Properties predicted by machine learning (not calculations):

When xenotime-type LaPO4 (at a temperature of 300 K) is calculated with ML-DFT (r2SCAN), the lattice thermal conductivity κ_pure of isotopically pure material is 11.1 W/(m K). We ran ML-r2SCAN+rVV10 on CaZnS2 (space group Pnma) (at a temperature of 300 K) and found that its lattice thermal conductivity κ_pure of isotopically pure material is 1.87 W/(m K). When BaAg2SnSeS3 (space group P1) (temperature: 300) is calculated with ML-r2SCAN+rVV10, the isotopically pure average lattice thermal conductivity at 300 K (r2SCAN, BTE) is 0.66 W/(m K). We ran ML-r2SCAN+rVV10 on BaSr8Ga6BiN11 (space group P4/mmm) (at a temperature of 300 K) and found that its lattice thermal conductivity κ_pure of isotopically pure material is 2.95 W/(m K). When HgAl2SiAs4 (space group Ima2) (temperature: 300) is calculated with ML-DFT (r2SCAN), the isotopically pure average lattice thermal conductivity at 300 K (r2SCAN, BTE) is 5.8 W/(m K). We ran ML-DFT (r2SCAN) on Sm3YV4O16 (space group P-1) (at a temperature of 300 K) and found that its lattice thermal conductivity κ_pure of isotopically pure material is 3.7 W/(m K). When RaNiIO6 (space group P312) is calculated with ML-DFT (r2SCAN), the isotopically pure average lattice thermal conductivity at 300 K (r2SCAN, BTE) is 5.3 W/(m K). We ran ML-DFT (r2SCAN) on Sr3NiO4 (space group P4/m) (temperature: 300) and found that its isotopically pure average lattice thermal conductivity at 300 K (r2SCAN, BTE) is 5.6 W/(m K). When Ba3AlAs3 (space group Cmce) (at a temperature of 300 K) is calculated with ML-r2SCAN+rVV10, the lattice thermal conductivity κ_pure of isotopically pure material is 1.15 W/(m K). When Gd2SiO4Te (space group Pbcm) (at a temperature of 300 K) is calculated with ML-DFT (r2SCAN), the lattice thermal conductivity κ_pure of isotopically pure material is 2.56 W/(m K). When Ra2CaSe3 (space group P-3m1) (at a temperature of 300 K) is calculated with ML-r2SCAN+rVV10, the lattice thermal conductivity κ_pure of isotopically pure material is 2.61 W/(m K). When SrSi2Mo2P2O14 (space group C2/c) (at a temperature of 300 K) is calculated with ML-r2SCAN+U, the lattice thermal conductivity κ_pure of isotopically pure material is 2.15 W/(m K). When C7H19IN2 (space group P21) (at a temperature of 300 K) is calculated with ML-DFT (r2SCAN), the lattice thermal conductivity κ_pure of isotopically pure material is 1.01 W/(m K). When NbV2Se4 (space group C2/m) (at 300 K) is calculated with ML-r2SCAN+rVV10, the lattice thermal conductivity κ_pure of isotopically pure material is 7.2 W/(m K). When La4SnGe2S12 (space group C2/m) (temperature: 300) is calculated with ML-DFT (r2SCAN), the isotopically pure average lattice thermal conductivity at 300 K (r2SCAN, BTE) is 1.38 W/(m K). When Zr3Sb4Pd3Pt (space group I-42m) is calculated with ML-DFT (r2SCAN), the isotopically pure average lattice thermal conductivity at 300 K (r2SCAN, BTE) is 6.7 W/(m K). When RbHg2AlS4 (space group P3121) (temperature: 300) is calculated with ML-DFT (r2SCAN), the isotopically pure average lattice thermal conductivity at 300 K (r2SCAN, BTE) is 0.57 W/(m K). When SrS3 (space group Pma2) is calculated with ML-DFT (r2SCAN), the isotopically pure average lattice thermal conductivity at 300 K (r2SCAN, BTE) is 1.03 W/(m K). We ran ML-r2SCAN+rVV10 on Tl2Cd31Be7S40 (space group P1) (at a temperature of 300 K) and found that its lattice thermal conductivity κ_pure of isotopically pure material is 1.93 W/(m K). We ran ML-DFT (r2SCAN) on Si6As8Se3 (space group P31m) and found that its isotopically pure average lattice thermal conductivity at 300 K (r2SCAN, BTE) is 12.1 W/(m K). When Lu2SeS2 (space group Pnma) (temperature: 300) is calculated with ML-DFT (r2SCAN), the isotopically pure average lattice thermal conductivity at 300 K (r2SCAN, BTE) is 2.74 W/(m K). When Ag2ZrTe3 (space group C2/m) is calculated with ML-DFT (r2SCAN), the isotopically pure average lattice thermal conductivity at 300 K (r2SCAN, BTE) is 0.88 W/(m K). When HgAl2S4 (space group I-4) (at a temperature of 300 K) is calculated with ML-DFT (r2SCAN), the lattice thermal conductivity κ_pure of isotopically pure material is 2.60 W/(m K). We ran ML-r2SCAN+rVV10 on BiInP2S6 (space group Cm) and found that its isotopically pure average lattice thermal conductivity at 300 K (r2SCAN, BTE) is 1.05 W/(m K). We ran ML-DFT (r2SCAN) on GeC (space group P3m1) (at 300 K) and found that its lattice thermal conductivity κ_pure of isotopically pure material is 282 W/(m K). When Al(SO4)F (space group C2/c) (at a temperature of 300 K) is calculated with ML-DFT (r2SCAN), the lattice thermal conductivity κ_pure of isotopically pure material is 7.9 W/(m K). When Li2BeSn2Ge9 (space group F-43m) (temperature: 300) is calculated with ML-r2SCAN+rVV10, the isotopically pure average lattice thermal conductivity at 300 K (r2SCAN, BTE) is 5.2 W/(m K). We ran ML-r2SCAN+rVV10 on Al16CdHg3Sb16Se4 (space group P-6m2) (at a temperature of 300 K) and found that its lattice thermal conductivity κ_pure of isotopically pure material is 2.85 W/(m K). When CsAs4F13 (space group I-4) is calculated with ML-DFT (r2SCAN), the isotopically pure average lattice thermal conductivity at 300 K (r2SCAN, BTE) is 0.46 W/(m K). When Cs2K4Pd3C6 (space group P31m) (temperature: 300) is calculated with ML-DFT (r2SCAN), the isotopically pure average lattice thermal conductivity at 300 K (r2SCAN, BTE) is 3.06 W/(m K). We ran ML-r2SCAN+rVV10 on I4Se3 (space group Pnnm) and found that its isotopically pure average lattice thermal conductivity at 300 K (r2SCAN, BTE) is 0.47 W/(m K). When HgCd2Se3 (space group Fdd2) (temperature: 300) is calculated with ML-r2SCAN+rVV10, the isotopically pure average lattice thermal conductivity at 300 K (r2SCAN, BTE) is 0.62 W/(m K).